Estimates for ideal, clean interfaces

{"compound": "trigonal BeF2(01-11) with a rock-salt LaBi(100) overlayer", "method": "ML-predicted r²SCAN+rVV10", "remark": "this method failed a lab check: work of separation", "work of separation [J/m²]": 0.72}